an ML model of the study of adsorption in HSE06+D4 (starting from r²SCAN's structures) gives the (301) surface of NaHf4N5 (I4/m) a ΔE_H* (HSE06+D4) of -0.50 eV.
ML-r²SCAN+rVV10 gives Sn–Si–Ta–O glass (16.3 at.% Sn, 11.4 at.% Si, 4.9 at.% Ta and 67.5 at.% O) (remark: a learned potential made the glass) an elastic modulus of 88 GPa.